Values estimated by a neural network for possibly hypothetical materials (not calculations)

- FePd12Pt12Ru7 in P4/mmm, (111) surface: ML-RPBE adsorption energy of CO by RPBE -1.8 eV